1. Si0.25Ge0.625Sn0.125–Ge0.875Si0.125 heterointerface, (110) orientation, at the in-plane lattice constant of Ge: ML-HSE06+SOC (remark: this method failed a lab check) conduction band step from Si0.25Ge0.625Sn0.125 to Si0.125Ge0.875 0.05 eV